According to ML-r²SCANh, NbTl2Cd4SbO12 (P-1) (remark: without LO-TO splitting) has a highest Γ-point phonon frequency of 736 cm⁻¹. According to ML-r2SCAN, LiErSi₆S₁₆ (P4̄2m) has an optical dielectric constant calculated with r2SCAN of 4.37. According to ML-r²SCAN+rVV10, NaSr(Hf2O4)(SO3)·3H2O (P-1) has an electron effective mass of 3.2 m₀. At the ML-r²SCAN+U, with HSE06's ε∞ level, Gd₂Th₂UO₁₀ (R3̄m) shows a static dielectric constant of 20.7. According to ML-r²SCAN+rVV10 with HSE06 band edges, a ZnGa₂O₄(100) [Fd3̄m]/Ga₂AsP(100) [P4̄m2] [zincblende (110)] heterostructure has a valence band lineup (film measured from the substrate) of -3.28 eV. According to ML-r²SCAN+rVV10 with HSE06 band edges, I4/mmm Bi2O2Te(101) on P63mc ZnS(10-10) [4H polytype] has a valence band lineup (film measured from the substrate) of 1.25 eV. According to ML-r2SCAN, At₂PtCu₃Ge₄ (P4̄m2) has a B0 of 56 GPa. At the ML-HSE06 level, beryllium silicon nitride (P2₁/c) shows an estimated E_gap of 5.93 eV. According to ML-HSE06 + SOC, AlAs0.1875P0.8125/In0.125Al0.875As0.125P0.875 on GaAs(001) (remark: this method failed a lab check) has a valence band lineup (first layer measured from the second layer) of -0.02 eV. According to ML-r²SCAN with HSE06 band edges, a vacancy on the fluorine sublattice in SnB₃Pb₂S₃F₁₁ (C2/m) (remark: further charges may be stable) has an acceptor ionization energy (0/−) of 2.38 eV. At the ML-r²SCAN+U level, MoO(PO₄) (Cc) (300 K) shows a κ_lat without phonon-isotope scattering of 5.4 W m⁻¹ K⁻¹. At the ML-r2SCAN level, RbGdP₄O₁₂ (P2₁/c) shows a mh of 23.1 m₀. According to ML-r²SCAN+rVV10, amorphous GeTeS (atomic ratio Ge:Te:S = 33:42:25) (remark: a learned potential made the glass) has a Young's modulus (Y) of 21.4 GPa. At the ML-r²SCAN+rVV10 level, the TlSe₃(201̄) surface (C2/m) shows a specific surface energy of 0.25 J/m². According to ML-r²SCAN+rVV10, the (10-1) surface of LaV5Ir3 (C2/m) has a workfunction of 3.65 eV. At the ML-r2SCAN level, the (211) surface of Hf2RuZn (Fm-3m) shows a workfunction of 3.79 eV.